Predictions of a model fitted to DFT (not simulated directly).

Within ML-HSE06, the (100) surface of TlCaAuF6 [P42nm] (from the bulk band edges) is found to have an ionisation energy of 8.14 eV.

A (1 0 0) slab of FeO₂Li [No. 62] (from the bulk band edges) was studied in ML-HSE06, where its ionisation energy equals 6.34 eV.